compound  symmetry  method  single-crystal elastic constant C13 [GPa]
La2PTe  R-3m, #166  ML-DFT (r2SCAN)  50
BeGa2Sr6  P-62m, #189  ML-r2SCAN+rVV10  15
TeTi3S6  C2/m  ML-DFT (r2SCAN)  18
CeKSe2  R-3m, #166  ML-DFT (r2SCAN)  21